Machine-learning estimates, not calculations

When Cr(110) on Cu2O(111) (cuprite structure) is calculated with ML-estimated r2SCAN+rVV10 (remark: this method failed a lab check: a work of adhesion's change between two substrates), the work of separation is 3.01 J/m^2.
We ran ML-estimated r2SCAN+rVV10 on an AlB<sub>2</sub>(0001) (P6/mmm)/Co(111) (Fm-3m) stack and found that its work of separation is 4.38 J/m^2.
We ran ML-estimated r2SCAN+rVV10 on a ZnSiO<sub>3</sub>(110) (C2/c)/RuSb<sub>2</sub>(101) (Pnnm) stack and found that its work of separation is 0.89 J/m^2.
When a CuPN<sub>2</sub>(101) (I-42d)/CaS(100) (Fm-3m) stack is calculated with ML-estimated r2SCAN+rVV10, the work of separation is 1.28 J/m^2.